{"compound": "TiSe2O8", "space_group": "R3, rhombohedral", "method": "ML-DFT (r2SCAN)", "hole density of states mass [m_e]": 17}
{"compound": "CuPt8La3", "space_group": "R3m, rhombohedral", "method": "ML-DFT (r2SCAN)", "lowest plasma frequency [eV]": 3.2}
{"compound": "Rh2Pt4Ga3In3Al6Ca6", "space_group": "P4mm, tetragonal", "method": "ML-DFT (r2SCAN)", "reflectance (650 nm) [%]": 61}
{"compound": "CdZn3Te4", "space_group": "P-43m", "method": "ML-hybrid DFT (HSE06)", "refractive index": 2.7}
{"compound": "RuY3N", "space_group": "Cmcm, orthorhombic", "method": "ML-DFT (r2SCAN)", "unscreened plasma energy of free electrons [eV]": 2.2}
{"compound": "Sr(SCN)2", "space_group": "C2/c", "system": "O on N's site", "method": "ML-hybrid DFT (HSE06)", "remark": "further charges may be stable", "transition level below conduction band (+1/0) [eV]": 2.5}
{"compound": "ZnCNP", "space_group": "Cc, monoclinic", "method": "ML-DFT (r2SCAN)", "hole polaron mass [m_e]": 1.1}
{"compound": "Rb8Ti7Te16Ir", "space_group": "R-3m, rhombohedral", "method": "ML-r2SCAN+rVV10", "lead of parallel spins over the best other order [meV per magnetic atom]": -1}
{"compound": "Zn2Al6Ge3Se13", "space_group": "I-42d, tetragonal", "method": "ML-hybrid DFT (HSE06)", "estimated least direct gap [eV]": 1.9}
{"compound": "MgSe3O6", "space_group": "Cm, monoclinic", "system": "T = 300 K", "method": "ML-DFT (r2SCAN)", "heat capacity weighted anharmonic linewidth percent of frequency": 3.8}
{"compound": "CeRb2Si3O9", "space_group": "P6_3/m, hexagonal", "method": "ML-r2SCAN + SOC", "conduction spin splitting [meV]": 0}
{"compound": "Ti3VZn2", "space_group": "P4/mmm", "method": "ML-DFT (r2SCAN)", "interband ε2 (1.25 eV)": 26}